Machine-learning estimates, not calculations

Within ML-estimated r2SCAN+rVV10, Fe3Al2Si4(001) on top of KHoS2(0001) (remark: this method failed a lab check: work of separation) is found to have a work of separation of 0.4 J/m².

Within ML-estimated r2SCAN+rVV10, I41/amd Sn(101) on Pnnm PtO2(100) (remark: this method failed a lab check: work of separation) is found to have a work of separation of 2.8 J/m².

Within ML-estimated r2SCAN+rVV10, a CoAl(110) coating on C(0001) (graphite structure) (remark: this method failed its lab check) is found to have a work of separation of 0.3 J/m².

Within ML-estimated r2SCAN+rVV10, a Li(110) coating on Nb2C(01−12) (anti-CdI2 type) (remark: this method has passed no lab check, and failed one on pairs that react) is found to have a work of separation of 2 J/m².